Machine-learning estimates, not calculations

At the ML-predicted HSE06 level, a complex of Nb on the Hf sublattice and one Be atom in an interstitial position at nearest-neighbour separation in monoclinic HfO2 shows an association energy for Nb_Hf(+1) + Be_i(+2) → Nb_Hf–Be_i(+3) of -0.3 eV.